# Predictions of a model fitted to DFT for real and hypothetical materials

Calculations on Pb2LuMoO6 (C2/m) with ML-r2SCAN+U yield a predicted band gap of 1.20 eV.
Calculations on TlCsCl3 (#148) with ML-r2SCAN+rVV10 yield a predicted band gap of 1.34 eV.
Calculations on CoS2Br2 (#12) with ML-r2SCAN+rVV10 yield a predicted band gap of 0.45 eV.
Calculations on Ag2SrSiSeS3 (#1) with ML-r2SCAN yield a predicted band gap of 0.99 eV.